Estimated by a model fitted to DFT

Task: estimate the surrogate r2SCAN+rVV10 result for a monoclinic Ni3Sn4(100)/body-centered cubic W(111) stack.
Answer: W_sep 4.46 J/m^2

Task: estimate the surrogate r2SCAN+rVV10 result for a rhombohedral KLaTe2(0001)/tetragonal ZnF2(100) stack.
Answer: W_sep 0.27 J/m^2

Task: estimate the surrogate r2SCAN+rVV10 result for a cubic Co2MnGa(100)/cubic Cu3NbS4(100) stack (remark: this method failed a lab check: work of separation).
Answer: W_sep 1.94 J/m^2

Task: estimate the surrogate r2SCAN+rVV10 result for an orthorhombic SrSnO3(010)/NaCl-type NdN(100) stack.
Answer: W_sep 2.15 J/m^2

Q: What does surrogate r2SCAN+rVV10 give for a body-centered cubic Nb(100)/matlockite-type PbBrF(001) stack (remark: this method failed a lab check: work of separation)?
A: The W_sep is 1.23 J/m^2.

Task: estimate the surrogate r2SCAN+rVV10 result for a hexagonal Nd(0001)/cubic Laves phase LuIr2(100) stack.
Answer: W_sep 3.43 J/m^2

Task: estimate the surrogate r2SCAN+rVV10 result for a tetragonal Ta2Si(101)/hexagonal WC(10-10) stack.
Answer: W_sep 4.57 J/m^2

Task: estimate the surrogate r2SCAN+rVV10 result for a cubic HfW2(111)/InSe(0001) (P-6m2) stack (remark: this method failed a lab check: work of separation).
Answer: W_sep 2.3 J/m^2

Q: What does surrogate r2SCAN+rVV10 give for a CuAu-type NbIr(100)/hexagonal Zn(0001) stack?
A: The W_sep is 3.51 J/m^2.

Task: estimate the surrogate r2SCAN+rVV10 result for a trigonal Ag2F(10-10)/inverse perovskite Ti3AlN(110) stack.
Answer: W_sep 3.96 J/m^2

Task: estimate the surrogate r2SCAN+rVV10 result for Fm-3m Pd(111) on Cmcm Zr3AlN(001).
Answer: W_sep 4.65 J/m^2

Q: What does surrogate r2SCAN+rVV10 give for a hexagonal TiB2(0001)/face-centered cubic Au(111) stack?
A: The W_sep is 4.7 J/m^2.

Q: What does surrogate r2SCAN+rVV10 give for Fm-3m TaC(100) on P212121 ZnO2H2(001) (remark: this method failed a lab check: work of separation)?
A: The W_sep is 1.15 J/m^2.

Q: What does surrogate r2SCAN+rVV10 give for P213 ZrOS(110) on I-42m Cu2HgGeS4(001)?
A: The W_sep is 0.57 J/m^2.

Q: What does surrogate r2SCAN+rVV10 give for P41212 Ti5Si4(001) on Fm-3m Ni(100)?
A: The W_sep is 4.48 J/m^2.

Q: What does surrogate r2SCAN+rVV10 give for a cubic ZrRh3(111)/hexagonal Al5C3N(0001) stack (remark: this method failed a lab check: work of separation)?
A: The W_sep is 2.46 J/m^2.

Task: estimate the surrogate r2SCAN+rVV10 result for Fm-3m TiC(100) on Pn-3m Cu2O(110) (remark: this method failed a lab check: work of separation).
Answer: W_sep 1.83 J/m^2

Task: estimate the surrogate r2SCAN+rVV10 result for a L12 TmIn3(100)/orthorhombic LiC(011) stack (remark: this method failed a lab check: work of separation).
Answer: W_sep 0.86 J/m^2

Task: estimate the surrogate r2SCAN+rVV10 result for a hexagonal Yb3Si5(10-11)/tetragonal AgInS2(101) stack (remark: this method failed a lab check: work of separation).
Answer: W_sep 1.73 J/m^2

Task: estimate the surrogate r2SCAN+rVV10 result for an orthorhombic LaOS(201)/cubic SnF3(100) stack.
Answer: W_sep 0.98 J/m^2

Q: What does surrogate r2SCAN+rVV10 give for a tetragonal AgAlSe2(110)/orthorhombic Sr2Sn(001) stack?
A: The W_sep is 1.03 J/m^2.

Q: What does surrogate r2SCAN+rVV10 give for a cubic YbHg(111)/face-centered cubic Th(111) stack?
A: The W_sep is 1.87 J/m^2.

Task: estimate the surrogate r2SCAN+rVV10 result for a cubic LaPb3(100)/rosiaite-type PbSb2O6(10-12) stack (remark: this method failed a lab check: work of separation).
Answer: W_sep 2.2 J/m^2

Q: What does surrogate r2SCAN+rVV10 give for an orthorhombic La2TiO5(001)/rhombohedral NaInSe2(01-12) stack?
A: The W_sep is 0.63 J/m^2.

Task: estimate the surrogate r2SCAN+rVV10 result for an A15 Nb3Au(110)/cubic TiIr3(110) stack.
Answer: W_sep 6.46 J/m^2

Q: What does surrogate r2SCAN+rVV10 give for a hexagonal HfB2(10-11)/tetragonal WSi2(101) stack?
A: The W_sep is 4.61 J/m^2.

Q: What does surrogate r2SCAN+rVV10 give for a hexagonal Ti2AlC(0001)/trigonal Ti3O(10-10) stack?
A: The W_sep is 3.54 J/m^2.

Q: What does surrogate r2SCAN+rVV10 give for a tetragonal NbP(103)/orthorhombic Ti3B4(001) stack?
A: The W_sep is 3.49 J/m^2.

Q: What does surrogate r2SCAN+rVV10 give for Pm-3m TiRu(100) on I4/mmm PbF4(001) (remark: this method failed a lab check: work of separation)?
A: The W_sep is 8.01 J/m^2.

Task: estimate the surrogate r2SCAN+rVV10 result for Pm-3m PrCd(100) on P4/nmm CuMnAs(100).
Answer: W_sep 2.24 J/m^2

Q: What does surrogate r2SCAN+rVV10 give for a hexagonal Zn(0001)/cubic ZrRu(100) stack?
A: The W_sep is 3.67 J/m^2.

Q: What does surrogate r2SCAN+rVV10 give for a cubic NbO(100)/tetragonal RbN3(112) stack (remark: this method failed a lab check: work of separation)?
A: The W_sep is 0.79 J/m^2.